Estimates for ideal, clean interfaces

{"compound": "Fm-3m La(100) on Fm-3m Ca(100)", "method": "surrogate r²SCAN+rVV10", "work of separation per unit area [J m⁻²]": 1.1}
{"compound": "Pb(111) on top of Mo2C(110)", "method": "surrogate r²SCAN+rVV10", "remark": "this method has passed no lab check, and failed one on pairs that react", "interface separation energy [J m⁻²]": 2.3}
{"compound": "L10 NbIr(101) on cubic Pd16S7(110)", "method": "surrogate r²SCAN+rVV10", "work of separation per unit area [J m⁻²]": 3.6}
{"compound": "cubic ScPd3(110) on fcc Pd(110)", "method": "surrogate r²SCAN+rVV10", "work of separation per unit area [J m⁻²]": 4.8}